Estimates, from a fitted model

# ML-estimated volume per atom [Å³]; ML-estimated shear modulus [GPa]; ML-estimated hardness [GPa]
EuCuSO | 16.07 38.9 3.51
NaH4C4IO5 | 12.74 7.9 1.70
AgCdSBr | 25.1 10.8 0.60
CaHo2CuO5 (Pnma) | 12.77 66 8.2
MnRe₂H₈N₄O₄ | 10.96 16.6 2.66
CaTa₂O₈ (P1̄, no. 2) | 13.89 44.4 5.8
K₂CdSn | 37.1 9.1 0.82
Ca₃S₂(SrO₄)₃ | 13.65 41.4 4.61